Estimates for ideal, clean interfaces

rhombohedral GeSb2Te4(0001) grown on rhombohedral KBrO3(11-20) / surrogate r2SCAN+rVV10 / W_sep: 0.2 J/m^2
monoclinic NbAs2(001) grown on rutile IrO2(100) / surrogate r2SCAN+rVV10 / W_sep: 4.1 J/m^2
N-terminated MoN(11−20) with a CoAl(110) overlayer / surrogate r2SCAN+rVV10 (remark: this method has passed no lab check, and failed one on pairs that react) / W_sep: 2.2 J/m^2
orthorhombic PdGe(101) grown on cubic CuI(110) / surrogate r2SCAN+rVV10 (remark: this method failed a lab check: work of separation) / W_sep: 0.9 J/m^2
tetragonal Zr2Ni(110) grown on NaCl-type HoS(100) / surrogate r2SCAN+rVV10 / W_sep: 2.1 J/m^2
antiperovskite Ti3AlC(110) grown on 2H-AgAlO2(10-10) / surrogate r2SCAN+rVV10 (remark: this method failed a lab check: work of separation) / W_sep: 3.5 J/m^2
P213 FeSi(110) on P-4m2 InGaSb2(100) [zincblende (110)] / surrogate r2SCAN+rVV10 / W_sep: 2.1 J/m^2
KCl(110) with a Ba(110) overlayer / surrogate r2SCAN+rVV10 (remark: this method failed a lab check: a work of adhesion's change between two substrates) / W_sep: 0.4 J/m^2
Fm-3m Ac(111) on Fm-3m CaF2(111) / surrogate r2SCAN+rVV10 (remark: this method failed a lab check: work of separation) / W_sep: 0.8 J/m^2
fcc Au(111) grown on tetragonal VNi3(001) / surrogate r2SCAN+rVV10 / W_sep: 3.7 J/m^2
TaN(11-20) (P-62m) grown on α-W(100) / surrogate r2SCAN+rVV10 / W_sep: 4.3 J/m^2
defect chalcopyrite ZnAl2Se4(100) grown on cubic RbF(100) / surrogate r2SCAN+rVV10 / W_sep: 0.2 J/m^2
cubic CoSi(100) grown on cubic InP(100) / surrogate r2SCAN+rVV10 (remark: this method failed a lab check: work of separation) / W_sep: 2.4 J/m^2
cubic Laves phase HfMo2(110) grown on cubic LaRh2(110) / surrogate r2SCAN+rVV10 / W_sep: 5.1 J/m^2
rhombohedral NiS(11-20) grown on cubic Cu3Au(100) / surrogate r2SCAN+rVV10 / W_sep: 2.2 J/m^2
Fm-3m Rh(111) on Fm-3m ErSb(100) / surrogate r2SCAN+rVV10 / W_sep: 2.9 J/m^2
orthorhombic FeP2(001) grown on cubic Ar(110) / surrogate r2SCAN+rVV10 / W_sep: 0.2 J/m^2
cubic Ir(100) grown on monoclinic Pd7Se2(10-1) / surrogate r2SCAN+rVV10 / W_sep: 3.9 J/m^2
tetragonal CoPt(001) grown on cubic ErSb(100) / surrogate r2SCAN+rVV10 / W_sep: 2.8 J/m^2
hexagonal Ta2GaC(0001) grown on orthorhombic HfSi2(010) / surrogate r2SCAN+rVV10 / W_sep: 5.1 J/m^2
SnO2(101) with a K(110) overlayer / surrogate r2SCAN+rVV10 (remark: this method failed a lab check: a work of adhesion's change between two substrates) / W_sep: 1.8 J/m^2
trigonal SnSe2(0001) grown on hexagonal perovskite Ba5Nb4O15(0001) / surrogate r2SCAN+rVV10 / W_sep: 0.4 J/m^2
hexagonal Ta2AlC(0001) grown on B2 PrMg(111) / surrogate r2SCAN+rVV10 / W_sep: 3 J/m^2
orthorhombic LaRh(010) grown on β-Mo2N(100) / surrogate r2SCAN+rVV10 / W_sep: 2.5 J/m^2
NiAs-type RhTe(10-11) grown on trigonal Sm2O2S(0001) / surrogate r2SCAN+rVV10 (remark: this method failed a lab check: work of separation) / W_sep: 0.9 J/m^2
rhombohedral Sb2Te3(0001) grown on rhombohedral Sb2Te2Se(0001) / surrogate r2SCAN+rVV10 / W_sep: 0.3 J/m^2
I41/amd TaBO4(110) on Cmcm KCuO2(010) / surrogate r2SCAN+rVV10 / W_sep: 0.3 J/m^2
monoclinic HgCdO2(100) grown on rhombohedral Bi2Se3(0001) / surrogate r2SCAN+rVV10 / W_sep: 0.4 J/m^2
P-3m1 TiSe2(0001) on Cmcm SrSn(001) / surrogate r2SCAN+rVV10 / W_sep: 0.9 J/m^2
L12 VRh3(100) grown on rhombohedral NaInSe2(10-11) / surrogate r2SCAN+rVV10 (remark: this method failed a lab check: work of separation) / W_sep: 2.4 J/m^2
TiAl(101) on Mo-ended MoB2(0001) (rhombohedral MoB2 structure) / surrogate r2SCAN+rVV10 (remark: this method has passed no lab check, and failed one on pairs that react) / W_sep: 4.3 J/m^2
tetragonal TiAl3(112) grown on rhombohedral CaCO3(10-14) / surrogate r2SCAN+rVV10 (remark: this method failed a lab check: work of separation) / W_sep: 0.7 J/m^2